Estimated by a model fitted to DFT

With ML-predicted r2SCAN, we obtain for Mg(i)^0 in SiC (F-43m) (3C) a diffusion barrier of 1.83 eV. Calculations on aluminum at a zirconium site next to barium substituting for zirconium in monoclinic ZrO2 with ML-estimated HSE06 (remark: shallow levels aren't counted) yield a 0/-1 level, VBM-referenced of 0.91 eV. Calculations on one Fe atom in an interstitial position and substitutional Mg on the Hf site side by side in monoclinic HfO2 with ML-estimated HSE06 (remark: shallow levels aren't counted) yield a -1/-2 level, VBM-referenced of 4.29 eV. Calculations on the nearest-neighbour pair of the Sc-on-Ga substitution and As on the Ga sublattice in ZB GaAs with ML-HSE06 (remark: shallow levels aren't counted) yield a ε(+2/+1) measured down from the conduction band edge of 0.88 eV. With surrogate HSE06, we obtain for the nearest-neighbour configuration of an extra Li atom between lattice sites and H at an interstitial site in diamond (C) a binding energy of the complex formed via H_i(+1) + Li_i(+1) → H_i–Li_i(+2) of -0.36 eV. With surrogate HSE06, we obtain for interstitial Ni beside S on the O site in monoclinic Ga2O3 (remark: shallow levels aren't counted) a location of ε(+1/0) above the valence band edge of 3.24 eV. With ML-HSE06, we obtain for C_i(-2) in wurtzite ZnO a migration barrier of 1.63 eV. Calculations on a nearest-neighbor pair of a Zr atom at an interstitial site and La at a Zr site in HfZrO4 (Pc) (an ordered alloy) with ML-predicted HSE06 yield a binding energy (Fermi level at the conduction band's bottom) of 0.26 eV. Calculations on a barium-on-boron substitution paired with vanadium at an interstitial site in c-BN with ML-estimated HSE yield an association energy (positive means attraction) for (Ba_{B}-vanadium_{i})^{-} formed from Ba_{B}^{-} + vanadium_{i}^{0} of 1.3 eV. Calculations on substitutional B on the Mo sublattice paired with substitutional B on the Mo sublattice in molybdenite (MoS2) (P63/mmc) with estimated HSE06 yield a fixed-charge binding energy for B_Mo(-2) + B_Mo(-1) → B_Mo–B_Mo(-3) of -0.05 eV. Calculations on phosphorus at an yttrium site next to a F_i interstitial in cubic Y2O3 (Ia-3) with surrogate HSE06 (remark: shallow levels aren't counted) yield a +2/+1 level, VBM-referenced of 0.59 eV. Calculations on I on the O sublattice in the first coordination shell of Te at a site normally held by O in sapphire (Al2O3) with ML-estimated HSE06 yield a fixed-charge binding energy (q = +2) of 0.48 eV.